compound	space group	case	functional	remark	result
orthorhombic KNaZrI$_2$Cl$_4$	Pnma	-	ML-HSE06 hybrid DFT	-	predicted band gap 3.44 eV
tetragonal Cs$_4$Ca$_5$Cu$_6$Ge$_5$Se$_{20}$	I-42m	(103) face, from the bulk band edges	ML-r2SCAN meta-GGA	-	ionization energy 4.65 eV
CdSe/In0.9375Al0.0625As on GaSb(001)	-	-	ML-HSE06+SOC	this method failed a lab check	electron barrier from the first layer into the second -0.21 eV
Cs2RbBi3Se6	R-3m	-	ML-r²SCAN+rVV10	-	mean lattice thermal conductivity with one isotope of each element at 300 K by the Boltzmann equation in r2SCAN 0.86 W/(m K)
orthorhombic Ti$_3$Ag	Cmmm	-	ML-r2SCAN meta-GGA	-	plasma frequency 3.17 eV
amorphous 63.8Ga$_2$O$_3$·26.7In$_2$O$_3$·9.5GeO$_2$	-	-	ML-r²SCAN+rVV10	a learned potential made the glass	density 5.72 g/cm³
monoclinic CuCdGaS$_3$	Cm	Mg replacing Ga (MgGa)	ML-r²SCAN with HSE06 band edges	further charges may be stable	transition level above valence band (0/-1) 0.14 eV
hexagonal Be$_4$V$_2$Ge$_3$Te$_8$As	P-6m2	(11-22) face	an ML model of the study of adsorption in HSE06+D4 (starting from r²SCAN's structures)	-	adsorption energy of OH by HSE06+D4 -1.13 eV